Estimated by a model fitted to DFT

estimated DFT-HSE06 predicts that substitutional Mo on the Hf site paired with a vacant O site in monoclinic hafnium oxide (P2_1/c) (remark: shallow levels aren't counted) has a transition level below conduction band (+4/+3) of 3.7 eV.